crystal, theory, remark, static k value
amorphous 32.1Ta₂O₅·34.3ZrO₂·17.2La₂O₃·16.4HfO₂, ML-r²SCAN, a learned potential made the glass, 21
amorphous Zn73Mg21Ni6 oxide, ML-r²SCAN, a learned potential made the glass, 11
amorphous Fe58La42 at 2.775 g/cm³, ML-r²SCAN, a learned potential made the glass, 17
amorphous 36.4Ta₂O₅·28.9Al₂O₃·34.7HfO₂, ML-r²SCAN, a learned potential made the glass, 15
amorphous Hf₀.₆₄Si₀.₃₆O₁.₂₆₃N₀.₄₉₁, ML-r²SCAN, a learned potential made the glass, 15
amorphous B₈₂C₁₈ (ρ = 2.324 g/cm³), ML-r²SCAN, a learned potential made the glass, 16
amorphous Ge₃₈Si₂₅Se₃₇, ML-r²SCAN, a learned potential made the glass, 14
amorphous (SnO₂)₀.₅₇(SiO₂)₀.₄₃, ML-r²SCAN, a learned potential made the glass, 9
amorphous P57Fe43 oxide, ML-r²SCAN, a learned potential made the glass, 8
amorphous Ga₃₆As₈Te₅₆, ML-r²SCAN, a learned potential made the glass, 17
amorphous La₀.₆₁Si₀.₃₉O₀.₅₂₂N₀.₇₈₂, ML-r²SCAN, a learned potential made the glass, 22
amorphous 32.5Al₂O₃·43.7SrO·23.8SiO₂, ML-r²SCAN, a learned potential made the glass, 9
amorphous B₀.₆₇Ti₀.₂₂Ba₀.₁₁O₀.₈₄₃N₀.₄₇₄, ML-r²SCAN, a learned potential made the glass, 10
"amorphous Si₃₂B₃₅C₃₃ (at.%, ρ = 2.308 g/cm³)", ML-r²SCAN, a learned potential made the glass, 15
amorphous Zn50Sn33Ni17 oxide, ML-r²SCAN, a learned potential made the glass, 14
amorphous (Ta₂O₅)₀.₇₅₇(Sc₂O₃)₀.₁₁₂(HfO₂)₀.₁₃₁, ML-r²SCAN, a learned potential made the glass, 19
amorphous Ge₂₈Te₃₂S₄₀, ML-r²SCAN, a learned potential made the glass, 12
amorphous In62P16Zn13W9 oxide, ML-r²SCAN, a learned potential made the glass, 14
amorphous 37.7Al₂O₃·25.4Na₂O·12.3P₂O₅·24.6SiO₂, ML-r²SCAN, a learned potential made the glass, 6.2
amorphous Zr40Ti31Se18S11, ML-r²SCAN, a learned potential made the glass, 18
amorphous La44Sc31Hf25 oxide, ML-r²SCAN, a learned potential made the glass, 23
a-In21.7Sn9.9Ga6.5O62, ML-r²SCAN, a learned potential made the glass, 15
amorphous 62.4ZnO·17.6In₂O₃·10.6TiO₂·9.4SnO₂, ML-r²SCAN, a learned potential made the glass, 16
amorphous Ni51Te34Al15 oxide, ML-r²SCAN, a learned potential made the glass, 14
amorphous As57In26Ga17 oxide, ML-r²SCAN, a learned potential made the glass, 10
amorphous As46Sn34Ge20 oxide, ML-r²SCAN, a learned potential made the glass, 10
amorphous 78TeO₂·22Lu₂O₃, ML-r²SCAN, a learned potential made the glass, 15
amorphous Si₀.₉₅B₀.₀₅O₀.₃₇₅N₁.₀₆₇, ML-r²SCAN, a learned potential made the glass, 7.3
amorphous 61.1SiO₂·22.2Al₂O₃·9.7B₂O₃·6.9P₂O₅, ML-r²SCAN, a learned potential made the glass, 4.5
amorphous Ba93Cu7 oxide, ML-r²SCAN, a learned potential made the glass, 18
amorphous 30.8In₂O₃·19.5Al₂O₃·28.6SnO₂·21.1SiO₂, ML-r²SCAN, a learned potential made the glass, 12
amorphous Ca₂₄As₆Se₇₀, ML-r²SCAN, a learned potential made the glass, 13